Approximate values from a learned model for possibly hypothetical materials (not calculations).

| Formula | Symmetry | Method | Result |
|---|---|---|---|
| NaSr4(BO3)3 | Ama2 | ML-r2SCAN | Debye temperature from the first moment of the phonon density of states 850 K |
| Mg<sub>9</sub>Ge<sub>3</sub>N<sub>2</sub> | P-3m1 | ML-r2SCAN | K 72 GPa |